Machine-learning estimates, not calculations

Formula  Theory  Remark  W_sep [J m⁻²]
α-Th(100)/rutile-type RuO₂(101)  surrogate r2SCAN+rVV10  -  5.52
R-3m LiCoO2(0001) on Fddd Ag2SO4(001)  surrogate r2SCAN+rVV10  -  0.88
cubic Laves phase ZrW₂(100)/tetragonal ZnGa₂Se₄(100)  surrogate r2SCAN+rVV10  this method failed a lab check: work of separation  2.91
fcc Cu(110)/tetragonal Sr₄As₂O(101)  surrogate r2SCAN+rVV10  this method failed a lab check: work of separation  1.49
bct In(001)/rhombohedral RbLuO₂(101̄4)  surrogate r2SCAN+rVV10  this method failed a lab check: work of separation  0.57
orthorhombic CuSe₂(101)/cubic TaC(100)  surrogate r2SCAN+rVV10  -  1.23
cubic YPt₃(100)/cubic TaC(100)  surrogate r2SCAN+rVV10  -  3.2
antifluorite Ir₂P(111)/orthorhombic Al₄CO₄(110)  surrogate r2SCAN+rVV10  this method failed a lab check: work of separation  0.97
hexagonal YSi₂(101̄1)/trigonal SrMg₂As₂(0001)  surrogate r2SCAN+rVV10  this method failed a lab check: work of separation  0.95
tetragonal NbP(101)/L12 ThRh₃(100)  surrogate r2SCAN+rVV10  -  5.02
Pm-3m Sr3SnO(100) on C2/m BaBiO3(10-1)  surrogate r2SCAN+rVV10  this method failed a lab check: work of separation  2.77
I4/mmm WSi2(110) on Fd-3m YRh2(100)  surrogate r2SCAN+rVV10  -  3.7
orthorhombic SrCaSi(100)/trirutile-type MgTa₂O₆(100)  surrogate r2SCAN+rVV10  -  1.12
tetragonal TiH₂(101)/orthorhombic ScGe(001)  surrogate r2SCAN+rVV10  -  1.71
hexagonal Co(0001)/cubic CeO₂(111)  surrogate r2SCAN+rVV10  this method failed a lab check: work of separation  1.96
hexagonal WSe₂(0001)/cubic Li₂Se(110)  surrogate r2SCAN+rVV10  -  0.27
tetragonal Pd₄S(001)/pyrochlore La₂Sn₂O₇(100)  surrogate r2SCAN+rVV10  this method failed a lab check: work of separation  2.01
orthorhombic NiSi(001)/monoclinic TaS₃(102̄)  surrogate r2SCAN+rVV10  -  1.18
monoclinic Cu₂SiSe₃(010)/tetragonal CuAlS₂(110)  surrogate r2SCAN+rVV10  -  0.99
Im-3m Cr(100) on Pnma Nb2C(100)  surrogate r2SCAN+rVV10  -  3.59
cubic CoAl(110)/monoclinic MoO₂(010)  surrogate r2SCAN+rVV10  -  1.95
hexagonal CrSb(101̄0)/delafossite PtCoO₂(011̄2)  surrogate r2SCAN+rVV10  -  2.1
orthorhombic ScGe(111)/fcc Cu(111)  surrogate r2SCAN+rVV10  -  2.48
I4/mmm SrGa4(101) on I-42m Cu2CdSnS4(001)  surrogate r2SCAN+rVV10  this method failed a lab check: work of separation  1.35